Rough figures, taken from calculations and perturbed at random

* wurtzite GaN (P63mc), defect pair of manganese replacing gallium and tin replacing gallium: approximate HSE binding energy for Mn_Ga[+] + Sn_Ga[+] → (Mn_Ga-Sn_Ga)[2+] (positive if bound) -0.31 eV
* beta-Si3N4 (P63/m), vacancy of Si next to interstitial O: approximate HSE (remark: v_Si–O_i(0) can rearrange into a lower defect; v_Si–O_i can rearrange into a lower defect; v_Si can rearrange into a lower defect) binding energy for V_Si[0] + O_i[0] → (V_Si-O_i)[0] (positive if bound) 2.3 eV
* monoclinic HfO2, defect pair of titanium replacing hafnium and yttrium replacing hafnium: approximate HSE binding energy for Fermi energy at the conduction band edge (positive if bound) -0.26 eV
* diamond cubic Si, defect pair of the fluorine interstitial and the fluorine interstitial: approximate HSE binding energy for F_i[-] + F_i[+] → (F_i-F_i)[0] (positive if bound) 1.18 eV
* wurtzite AlN (P63mc), defect pair of calcium replacing aluminum and calcium replacing aluminum: approximate HSE binding energy for Fermi energy at mid-gap (positive if bound) -0.47 eV
* monoclinic Ga2O3, defect pair of beryllium replacing gallium and the hydrogen interstitial: approximate HSE binding energy for Be_Ga[0] + H_i[+] → (Be_Ga-H_i)[+] (positive if bound) -0.04 eV
* hexagonal BN, defect pair of a boron monovacancy and a nitrogen monovacancy: approximate HSE (remark: the host may rearrange around v_B–v_N(-2); v_B(-3) may not be converged; v_B can rearrange into a lower defect) binding energy for Fermi energy at the conduction band edge (positive if bound) 3.56 eV
* cubic Y2O3, defect pair of nitrogen replacing oxygen and an oxygen monovacancy: approximate HSE binding energy for N_O[-] + V_O[2+] → (N_O-V_O)[+] (positive if bound) 1.25 eV
* bixbyite In2O3 (Ia-3), defect pair of fluorine replacing oxygen and an oxygen monovacancy: approximate HSE binding energy for Fermi energy at the conduction band edge (positive if bound) 0.09 eV
* zinc-blende Si0.5Ge0.5 (F-43m), defect pair of carbon replacing silicon and a germanium monovacancy, atomically ordered alloy: approximate HSE (remark: C_Si–v_Ge(0) can rearrange into a lower defect; C_Si(0) can rearrange into a lower defect; v_Ge(0) can rearrange into a lower defect) binding energy for Fermi energy at the valence band edge (positive if bound) 0.36 eV
* quartz (SiO2) (P3221), defect pair of sulfur replacing oxygen and tin replacing silicon: approximate HSE (remark: the host may rearrange around S_O–Sn_Si(-1)) binding energy for S_O[0] + Sn_Si[-] → (S_O-Sn_Si)[-] (positive if bound) 1.03 eV
* alpha-Al2O3 (R-3c), F on O's site next to F on O's site: approximate HSE binding energy for Fermi energy at the valence band edge (positive if bound) -0.53 eV
* m-ZrO2, defect pair of chlorine replacing oxygen and the fluorine interstitial: approximate HSE (remark: the host may rearrange around F_i(0); F_i can rearrange into a lower defect) binding energy for neutral defects (positive if bound) 4.18 eV
* 4H-SiC (P63mc), F on C's site next to P on C's site: approximate HSE binding energy for Fermi energy at mid-gap (positive if bound) 0.75 eV
* diamond (C), defect pair of a magnesium substitutional and a tin substitutional: approximate HSE binding energy for Mg_C[0] + Sn_C[0] → (Mg_C-Sn_C)[0] (positive if bound) 5.19 eV
* wurtzite BeO, defect pair of lithium replacing beryllium and a beryllium monovacancy: approximate HSE (remark: Li_Be–v_Be can rearrange into a lower defect) binding energy for Fermi energy at the conduction band edge (positive if bound) -1.03 eV
* zinc-blende GaAs (F-43m), Be on Ga's site next to O on As's site: approximate HSE (remark: the host may rearrange around Be_Ga–O_As(-2); the host may rearrange around O_As(-1)) binding energy for Be_Ga[-] + O_As[-] → (Be_Ga-O_As)[2-] (positive if bound) -0.12 eV
* ZB InP, defect pair of silicon replacing indium and the hydrogen interstitial: approximate HSE binding energy for neutral defects (positive if bound) 0.13 eV
* 2H-WSe2 (P63/mmc), O on Se's site next to interstitial H: approximate HSE binding energy for O_Se[0] + H_i[+] → (O_Se-H_i)[+] (positive if bound) 0.4 eV
* zincite (ZnO), defect pair of lithium replacing zinc and an oxygen monovacancy: approximate HSE (remark: Li_Zn probably holds its hole too weakly here) binding energy for Fermi energy at mid-gap (positive if bound) 1.35 eV
* alpha-Ge, defect pair of an antimony substitutional and an antimony substitutional: approximate HSE binding energy for Sb_Ge[+] + Sb_Ge[+] + 2 e⁻ → (Sb_Ge-Sb_Ge)[0] (positive if bound) -0.67 eV
* monoclinic ordered Hf0.5Zr0.5O2 (Pc), defect pair of an oxygen monovacancy and the hydrogen interstitial, atomically ordered alloy: approximate HSE (remark: the atom fills the vacancy) binding energy for V_O[0] + H_i[+] → (V_O-H_i)[+] (positive if bound) 2.61 eV